Surrogate-model predictions

Within estimated HSE06, Ag substituting for Be paired with Fe substituting for Be in wurtzite BeO is found to have a binding energy of the pair in charge state -1 of 0.28 eV.
Within ML-HSE06, the 1NN complex of the F_i defect with a single Be atom replacing C in C (Fd-3m) (remark: shallow levels aren't counted) is found to have an energy of the -2/-3 transition above the valence band top of 4.47 eV.
Within estimated HSE06, a complex of calcium on the gallium site and a Cr_i interstitial in β-Ga2O3 is found to have a binding energy evaluated at the host's own trapped hole's level of 0.73 eV.
Within estimated HSE06, Ca on Si's site next to Ge on Si's site in α-quartz SiO2 (remark: shallow levels aren't counted) is found to have a +2/+1 charge-state transition energy above the VBM of 0.12 eV.
Br on N's site next to K on Ga's site in wurtzite GaN was studied in ML-HSE06 (remark: shallow levels aren't counted), where its location of ε(+1/0) above the valence band edge equals 0.69 eV.
Within estimated HSE06, the nearest-neighbour pair of a single P atom replacing O and Y occupying one Si site in sinoite (Si2N2O) (remark: shallow levels aren't counted) is found to have a ε(+4/+3) − E_V of 0.46 eV.
Sr on the Al sublattice adjacent to one H atom in an interstitial position in θ-Al2O3 was studied in ML-HSE06 (remark: shallow levels aren't counted), where its transition level above valence band (+2/+1) equals 0.28 eV.
Ge occupying one Mg site adjacent to Ga occupying one Mg site in B1 MgO was studied in ML-predicted HSE06, where its fixed-charge binding energy for Ga_Mg(-1) + Ge_Mg(0) → Ga_Mg–Ge_Mg(-1) equals 0.64 eV.
Be substituting for Zr next to a vanadium interstitial in monoclinic zirconium oxide was studied in surrogate hybrid DFT (HSE06) (remark: shallow levels aren't counted), where its (1+/3+) CTL above the VBM equals 0.77 eV.
A nearest-neighbor pair of interstitial O and an extra, interstitial Cu atom in bixbyite In2O3 (Ia-3) was studied in ML-HSE06 (remark: shallow levels aren't counted), where its CBM-referenced depth of ε(0/-1) equals 0.22 eV.
Within ML-predicted HSE06, C substituting for N paired with Fe on the B site in cubic BN is found to have a charge-neutral pair binding energy of 1.55 eV.
Within ML-estimated HSE06, a complex of a Sr atom occupying a Zr site and a missing Si atom in ZrSiO4 (I41/amd) (remark: shallow levels aren't counted) is found to have a transition level above valence band (-2/-3) of 3 eV.
Within estimated HSE06, a Te_As substitution next to interstitial Cr in zinc-blende GaAs is found to have a binding energy of the complex formed via Te_As(+1) + Cr_i(0) → Te_As–Cr_i(+1) of 0.17 eV.
Within ML-estimated HSE06, substitutional Na on the Hf site as a nearest neighbour of the Sr_Hf substitutional defect in Hf0.5Zr0.5O2 in hafnia's polar orthorhombic form, with Hf and Zr in alternate (001) planes (remark: shallow levels aren't counted) is found to have a E(-1/-3) − E_VBM of 1.55 eV.
Within ML-predicted HSE06, In replacing a Sn atom beside a Ba atom occupying a Sn site in rutile SnO2 (remark: shallow levels aren't counted) is found to have a transition level below conduction band (-1/-2) of 1.26 eV.
Within ML-predicted HSE06, P occupying one Ge site immediately neighbouring Zr occupying one Si site in zinc-blende SiGe (an ordered alloy) is found to have a binding energy (positive if they attract) (P_Ge(+1) + Zr_Si(0) → P_Ge–Zr_Si(+1)) of 0.42 eV.
Within ML-estimated HSE06, Sn migration by the interstitial mechanism in GaSb (F-43m) (zinc-blende, charge 0) is found to have a migration barrier of 0.75 eV.
Within ML-predicted HSE06, Na in place of one In atom next to Nb in place of one Ga atom in InGaZnO4 (P2/m) (an ordered alloy) is found to have a binding energy (positive if they attract) (Na_In(-2) + Nb_Ga(+2) → Na_In–Nb_Ga(0)) of 1.39 eV.
Cd at an Al site paired with Ge in place of one Al atom in rhombohedral perovskite LaAlO3 was studied in surrogate HSE06 (remark: shallow levels aren't counted), where its transition level for +2/+1 relative to the VBM equals 0.29 eV.
Within estimated HSE06, the Cl_i-Mn_i pair in 4H-SiC is found to have a binding energy for all-neutral constituents of 1.88 eV.
Within ML-predicted HSE06, P_i [+1] in zinc-blende ZnTe is found to have a migration barrier of 0.56 eV.
A Sn_Al substitution beside a Be_Al substitution in wurtzite AlN (P63mc) was studied in ML-HSE06 (remark: shallow levels aren't counted), where its thermodynamic charge transition level (+1/0) from the valence band equals 0.46 eV.
The F_S-Zn_W pair in bulk 2H-WS2 was studied in ML-estimated HSE06, where its binding energy evaluated at the valence band's top equals 1.3 eV.
Within estimated HSE06, Ca at an Al site paired with Sn at an Al site in zinc-blende AlAs is found to have an energy released by the reaction Ca_Al(-1) + Sn_Al(+1) → Ca_Al–Sn_Al(0) of 0.34 eV.
Interstitial Ta atoms carrying total charge +3 in ZnS (zinc-blende) was studied in surrogate r2SCAN, where its migration barrier equals 1.33 eV.
Within estimated HSE06, Cd on Hf's site next to interstitial Li in monoclinic HfO2 (P21/c) (remark: shallow levels aren't counted) is found to have a E(+1/0) − E_VBM of 0.83 eV.
The V_Zn-Li_i complex in wurtzite ZnO was studied in estimated HSE06, where its reaction energy gain for v_Zn(-1) + Li_i(+1) → v_Zn–Li_i(0) equals 1.83 eV.
Within ML-estimated HSE06, a nearest-neighbor pair of substitutional Ta on the Y sublattice and Al on the Y site in cubic Y2O3 (remark: shallow levels aren't counted) is found to have a +1/0 ionization level above the VBM of 4.84 eV.
Diffusing Cu interstitials with charge 0 in Sc2O3 (bixbyite) was studied in ML-estimated r2SCAN, where its activation energy for migration equals 0.76 eV.
One Au atom in place of a host Si atom next to Al occupying one Si site in c-Si was studied in ML-HSE06, where its binding energy (positive if they attract) (Fermi level at the valence band's top) equals 1.27 eV.
The Re_In-Sn_In complex in zinc-blende InP was studied in ML-estimated HSE06, where its energy released by the reaction Re_In(+1) + Sn_In(+1) → Re_In–Sn_In(+2) equals -0.26 eV.
Within ML-predicted HSE06, Al on B's site next to Br on As's site in zinc-blende BAs is found to have a binding energy of the pair in charge state +2 of 0.32 eV.